Surrogate-model predictions

We ran surrogate HSE06 on the nearest-neighbour pair of an interstitial H atom and Ge substituting for Si in 4H-SiC (space group P63mc) and found that its neutral complex dissociation energy is 0.01 eV.
We ran ML-HSE06 on the Ag_Ga-Cu_Ga complex in zinc-blende GaSb (remark: shallow levels aren't counted) and found that its -1/-2 level, VBM-referenced is 0.24 eV.
We ran ML-HSE06 on an yttrium atom occupying an aluminum site beside iron replacing an aluminum atom in theta-Al2O3 (space group C2/m) and found that its reaction energy gain for Fe_Al(+1) + Y_Al(+1) → Fe_Al–Y_Al(+2) is 0.11 eV.
When a vacancy left by a missing N atom next to substitutional Te on the N site in wurtzite GaN is calculated with estimated HSE06, the binding energy (Fermi level at the conduction band's bottom) is 1.75 eV.
We ran ML-predicted HSE06 on Al occupying one Zn site and an extra Be atom between lattice sites side by side in zinc-blende ZnS and found that its stabilization energy of the pair in Al_Zn(+1) + Be_i(+2) → Al_Zn–Be_i(+3) is -0.97 eV.
When a nearest-neighbor pair of lithium at a silicon site and a Ba_Zr substitution in zircon, ZrSiO4 is calculated with estimated HSE06 (remark: shallow levels aren't counted), the -3/-5 charge-state transition energy above the VBM is 3.3 eV.
We ran surrogate HSE06 on the C_Zr-N_O pair in monoclinic ZrO2 (space group P21/c) and found that its equilibrium binding energy at the host's own trapped hole's level is 2.45 eV.
We ran ML-HSE06 on the nearest-neighbour configuration of K on the Ga sublattice and P occupying one In site in InGaZnO4 (space group P2/m) (an ordered alloy) and found that its pair binding energy at total charge 0 is 1.74 eV.